Rough figures, taken from calculations and perturbed at random

tetragonal rutile SnO2, F on O's site next to In on Sn's site; approximate HSE06; defect-pair binding energy for F_O(+1) + In_Sn(-1) → F_O–In_Sn(0) 0.71 eV
InGaZnO4 in P2/m, O vacancy paired with a single N atom replacing O at nearest-neighbour distance, an ordered alloy; approximate HSE06 (remark: the host may rearrange around N_O–v_O(+4); N_O–v_O(+4) may not be converged; the host may rearrange around N_O(+2)); complex binding energy, N_O(+2) + v_O(+2) → N_O–v_O(+4) -0.45 eV
wurtzite GaN in P63mc, interstitial Ga and substitutional As on the N site on neighbouring sites; approximate HSE06; fixed-charge binding energy (q = +3) 0.47 eV
corundum (Al2O3), gallium substituting for aluminum paired with a germanium atom occupying an aluminum site; approximate HSE06; binding energy (positive if they attract) (between neutral defects) -0.01 eV